These calculated values have been blurred a little, so none is exact

Compound, Symmetry, Case, Functional, Remark, Result
ferroelectric orthorhombic hafnium dioxide, -, Al–vacancy defect pair (Al_Hf–v_O), approximate HSE06 hybrid DFT, the host may rearrange around Al_Hf(+1), pair binding energy for Fermi level at the host's own trapped hole's level (positive = bound) 0.8 eV
wurtzite gallium mononitride, "P63mc, hexagonal", Fe–In defect pair (Fe_Ga–In_Ga), approximate HSE06 hybrid DFT, -, pair binding energy for Fermi level at the valence band maximum (positive = bound) 0.75 eV